Surrogate-model predictions

| crystal | theory | remark | ideal work of separation (W<sub>sep</sub>) [J/m2] |
|---|---|---|---|
| Pmn21 WTe2(001) on Cmcm MgTi2O5(001) | estimated r2SCAN+rVV10 | this method failed a lab check: work of separation | 0.3 |
| I4<sub>1</sub>/amd YSi<sub>2</sub>(103)/P4/mmm MnGa(001) interface | estimated r2SCAN+rVV10 | - | 3.3 |
| P6<sub>3</sub>/mmc La(0001)/I4/mcm TiSb<sub>2</sub>(112) interface | estimated r2SCAN+rVV10 | - | 2.33 |
| P-3m1 Ti<sub>2</sub>O(01-11)/Fm-3m NbC(100) interface | estimated r2SCAN+rVV10 | - | 2.96 |
| P-421c Pd4Se(100) on P-3m1 AgScSe2(10-12) | estimated r2SCAN+rVV10 | this method failed a lab check: work of separation | 1.8 |
| P-31c Ti<sub>6</sub>O(0001)/Fd-3m YRh<sub>2</sub>(111) interface | estimated r2SCAN+rVV10 | - | 3.85 |
| P-3m1 CaCd<sub>2</sub>As<sub>2</sub>(0001)/P6<sub>3</sub>mc ZnS(0001)A [4H polytype] interface | estimated r2SCAN+rVV10 | - | 0.35 |
| P6<sub>3</sub>/mmc Hf(10-11)/P6<sub>3</sub>/mmc Ta<sub>2</sub>GaC(0001) interface | estimated r2SCAN+rVV10 | - | 4.54 |
| I4/mmm TiH<sub>2</sub>(101)/4H SiC(0001)B interface | estimated r2SCAN+rVV10 | this method failed a lab check: work of separation | 3.24 |
| Pm-3m Fe4N(111) on Pm-3m NdHg(100) | estimated r2SCAN+rVV10 | - | 3.2 |
| R-3m LiPb(11-20) on R-3m GaGeTe(0001) | estimated r2SCAN+rVV10 | this method failed a lab check: work of separation | 0.34 |
| Fddd TiGe2(001) on P-3m1 SiTe2(10-10) | estimated r2SCAN+rVV10 | - | 1.23 |
| Fd-3m LuRh<sub>2</sub>(100)/P4/mmm Ba<sub>2</sub>Nb<sub>5</sub>O<sub>9</sub>(001) interface | estimated r2SCAN+rVV10 | - | 2.12 |
| Fm-3m Cu(111)/R-3m GeSb<sub>2</sub>Te<sub>4</sub>(0001) interface | estimated r2SCAN+rVV10 | this method failed a lab check: work of separation | 1.1 |
| Pnnm FeP<sub>2</sub>(010)/R-3m NaN<sub>3</sub>(01-12) interface | estimated r2SCAN+rVV10 | - | 0.27 |
| Cmcm TlI(010) on C2/m AlWO4(20-1) | estimated r2SCAN+rVV10 | - | 0.31 |
| C2/c Y<sub>2</sub>GeO<sub>5</sub>(20-1)/I4<sub>1</sub>/amd YVO<sub>4</sub>(100) interface | estimated r2SCAN+rVV10 | - | 1.07 |
| C2 Ni<sub>5</sub>Ge<sub>3</sub>(110)/P6<sub>3</sub>mc ZnO(10-10) interface | estimated r2SCAN+rVV10 | this method failed a lab check: work of separation | 2 |
| Fm-3m HgPo(100) on P4/mmm FePt(001) | estimated r2SCAN+rVV10 | - | 2.81 |
| Pnma Ni<sub>2</sub>Ge(100)/P6/mmm VB<sub>2</sub>(10-11) interface | estimated r2SCAN+rVV10 | - | 3.01 |
| Cmcm HfTe<sub>5</sub>(010)/P-6m2 LiPd(10-10) interface | estimated r2SCAN+rVV10 | - | 1.38 |
| Fm-3m Ni(111)/Fm-3m NbC(100) interface | estimated r2SCAN+rVV10 | - | 3.11 |
| Pm-3m LaCd(100)/F-43m ZnSe(110) interface | estimated r2SCAN+rVV10 | this method failed a lab check: work of separation | 1.66 |
| Fm-3m Pd(110)/P6<sub>3</sub>/mmc YSF(0001) interface | estimated r2SCAN+rVV10 | this method failed a lab check: work of separation | 0.7 |
| I4/mmm WSi<sub>2</sub>(001)/P6<sub>3</sub>/mmc Os(0001) interface | estimated r2SCAN+rVV10 | - | 4.75 |
| P-3m1 Ta<sub>2</sub>C(01-11)/Pm-3m Ti<sub>3</sub>AlC(100) interface | estimated r2SCAN+rVV10 | - | 4.3 |
| Im-3m Ta(100) on Fm-3m Mg2Ge(110) | estimated r2SCAN+rVV10 | this method failed a lab check: work of separation | 2.41 |
| Pbcn W2C(010) on Pm-3m PrMg(100) | estimated r2SCAN+rVV10 | - | 3.51 |
| F-43m CdSe(110)/F-43m BAs(110) interface | estimated r2SCAN+rVV10 | - | 0.77 |
| P-6m2 ZrTe(10-11)/P6<sub>3</sub>/mmc LaSeF(0001) interface | estimated r2SCAN+rVV10 | this method failed a lab check: work of separation | 1.13 |
| Fm-3m Pb(100) on P213 RuGe(110) | estimated r2SCAN+rVV10 | this method failed a lab check: work of separation | 1.62 |
| Fm-3m YP(100)/P6<sub>3</sub>/mmc Zr<sub>2</sub>InN(0001) interface | estimated r2SCAN+rVV10 | - | 2.58 |